These calculated values have been blurred a little, so none is exact

| Crystal | Space group | System | Method | Binding energy (positive if they attract) (S_C(+2) + v_C(0) → S_C–v_C(+2)) [eV] |
|---|---|---|---|---|
| 4H-SiC | P63mc | single S atom replacing C in the first coordination shell of the C monovacancy | approximate HSE06 | 1.3 |